Task: estimate the ML-r2SCAN result for orthorhombic Sc5Si6 in Cmmm.
Answer: reflectance (633 nm) 50.5 %

Q: What does ML-r2SCAN shifted to the HSE06 gap give for rhombohedral Ba2SrPa2PF21 in R3?
A: The birefringence at 589 nm is 0.0174.

Task: estimate the ML-r2SCAN result for Ru4Ga3B2 in P4/mmm.
Answer: Debye temperature of the mean phonon frequency 484 K

Task: estimate the ML-r2SCAN result for Pt12In3Ge in P4/mmm.
Answer: states at Fermi level 0.68 per eV per atom

Task: estimate the ML-r2SCAN result for orthorhombic Co9B12Ir6PdPt7 in Fmmm.
Answer: highest plasma frequency 3.42 eV

Task: estimate the ML-r2SCAN result for tetragonal CaSiAs in P4/nmm.
Answer: lowest plasma frequency 2.56 eV

Q: What does ML-r2SCAN give for tetragonal RhIr6Si in P4/mmm?
A: The reflectance (650 nm) is 69.4 %.

Q: What does ML-r2SCAN shifted to the HSE06 gap give for orthorhombic LiGd4AuO8 in Cmmm?
A: The predicted onset above band gap is 0.635 eV.

Task: estimate the ML-r2SCAN+rVV10 result for monoclinic C6H12O4S in P2_1.
Answer: bulk over shear modulus 1.90

Q: What does ML-r2SCAN give for tetragonal LaMn2C2 in P4/mbm?
A: The states at Fermi level is 0.426 per eV per atom.

Task: estimate the ML-r2SCAN result for monoclinic NbNi9Ge2 in Cc.
Answer: longitudinal sound speed 5.89 km/s

Q: What does ML-r2SCAN give for monoclinic SnO(SeO4) in C2/c?
A: The mean longitudinal polar phonon is 53.7 meV.